ML estimates for possibly hypothetical materials (not first-principles results).

[ML-r2SCAN+rVV10 with HSE06 band edges] hexagonal Ti(0001) deposited on chalcopyrite-type CuPN2(100) (remark: this method failed a lab check): electron barrier = 1.89 eV
[ML-r2SCAN+rVV10 with HSE06 band edges] orthorhombic W2C(010) deposited on zinc-blende BeTe(110) (remark: this method failed a lab check): electron barrier = 1.46 eV
[ML-r2SCAN+rVV10 with HSE06 band edges] tetragonal V3B2(201) deposited on rhombohedral Al2O3(01-12) (remark: this method failed a lab check): electron barrier = 3.61 eV
[ML-r2SCAN+rVV10 with HSE06 band edges] α-Pt2Si(101) deposited on rhombohedral B(10-11) (remark: this method failed a lab check): electron barrier = 1.79 eV
[ML-r2SCAN+rVV10 with HSE06 band edges] Pm-3m FeCo(110) on R-3m GaGeTe(0001) (remark: this method failed a lab check): electron barrier = 0.37 eV
[ML-r2SCAN+rVV10 with HSE06 band edges] hexagonal Cr2AlC(0001) deposited on tetragonal AgGaS2(101) (remark: this method failed a lab check): electron barrier = 0.75 eV
[ML-r2SCAN+rVV10 with HSE06 band edges] monoclinic Ir4Si5(001) deposited on orthorhombic LaGaO3(100), fit 2 (remark: this method failed a lab check): electron barrier = 1.45 eV
[ML-r2SCAN+rVV10 with HSE06 band edges] Im-3m Mo(100) on R-3m CuGaO2(01-12) (remark: this method failed a lab check): electron barrier = 0.86 eV
[ML-r2SCAN+rVV10 with HSE06 band edges] rutile RuO2(110) deposited on rhombohedral CdCN2(11-20) (remark: this method failed a lab check): electron barrier = 2.56 eV
[ML-r2SCAN+rVV10 with HSE06 band edges] P21/c MoO2(10-1) on F-43m ScPtSb(110) (remark: this method failed a lab check): electron barrier = 0.94 eV
[ML-r2SCAN+rVV10 with HSE06 band edges] Fm-3m Co(100) on P213 RuGe(100) (remark: this method failed a lab check): electron barrier = 0.35 eV
[ML-r2SCAN+rVV10 with HSE06 band edges] tetragonal HfH2(101) deposited on cubic TlBr(110) (remark: this method failed a lab check): electron barrier = -0.33 eV
[ML-r2SCAN+rVV10 with HSE06 band edges] P4/nmm TaMoN(001) on Pnma SrY2O4(100), fit 3 (remark: this method failed a lab check): electron barrier = 1.56 eV
[ML-r2SCAN+rVV10 with HSE06 band edges] L12 ThRh3(110) deposited on tetragonal MgF2(100) (remark: this method failed a lab check): electron barrier = 2.46 eV
[ML-r2SCAN+rVV10 with HSE06 band edges] P213 CoSi(110) on Pnma Sb2S3(100), fit 2 (remark: this method failed a lab check): electron barrier = 0.64 eV
[ML-r2SCAN+rVV10 with HSE06 band edges] Ccce AuSn4(001) on P63/mmc Li3P(0001) (remark: this method failed a lab check): electron barrier = 0.37 eV